These calculated values have been blurred a little, so none is exact.

Turning to diffusion of Hf-site Nb via Hf vacancies in HfO2 (Pca2_1, No. 29, polar orthorhombic, -3 charge state) (remark: The r2SCAN search in the smaller supercell gave a path whose top lies 0.3 eV above this path's highest saddle in that same cell), the approximate DFT (r2SCAN) upper bound on the migration barrier (within the (0 1 0) plane) amounts to 2.57 eV.
Estimated binding energy (positive if they attract) (between neutral defects) for F_i–La_Hf in monoclinic HfO2 (P2_1/c, No. 14) (remark: the host may rearrange around La_Hf–F_i(0); the host may rearrange around F_i(0); F_i can rearrange into a lower defect) (approximate hybrid DFT (HSE06)): about 2.84 eV.
Q: What is the approximate HSE06+SOC segregation energy from the bulk for As for Si in plane 4 (site 2, with 2 Ge and 2 Si as neighbours) at a contact of amorphous Ti0.62(Si,Ge)0.38 on Si0.5Ge0.5, sample 1? A: -1.1 eV.
Approximate hybrid DFT (HSE06) | Te on Si's site next to interstitial C in diamond cubic Si (Fd-3m) (remark: the host may rearrange around Te_Si–C_i(+1)) | transition level above valence band (+2/+1) | 0.3 eV
The transition level above valence band (-1/-2) that approximate hybrid DFT (HSE06) assigns to Va_Mo–Ti_Mo in 2H-MoS2 is 0.63 eV.
Checked the approximate DFT (r2SCAN) migration barrier (along [1 0 -1]) for Zn migration by the vacancy mechanism in TiSi2 (Fddd, C54, on Ti's site, paired with a vacancy of Ti) and got 3.82 eV.
Density functional theory with approximate r2SCAN (VASP, relaxed, spin orbit: False) puts the shift of the electron barrier for the antimony interstitial at site 2 (2 Ti and 7 Si neighbours) in an amorphous Ti0.50Si0.50 contact layer on silicon (sample 10) at about -0.2 eV.
If approximate r2SCAN+rVV10 with HSE06 band edges is used for trigonal HfS2(0001)/monoclinic Ga2S3(010), the resulting valence offset (film less substrate) is about -1.62 eV.
The entry for a Σ3(111) twin boundary in iridium with hydrogen atoms occupying interstitial positions 2 and 3 in a 2-fold supercell records the approximate DFT (r2SCAN) segregation energy per defect as about -0.63 eV.
For cubic ScS(100) on cubic ScN(100) (remark: this method failed a lab check: a barrier's change between two metals on one substrate), the hole barrier at the approximate r2SCAN+rVV10 with HSE06 band edges level of theory is 1.12 eV.
System: La_Hf–F_O in HfO2 (Pca2_1, No. 29); functional: approximate DFT (r2SCAN); lowest energy found relative to the nearest pair (charge 0, 3.26 Å apart): 0.15 eV.
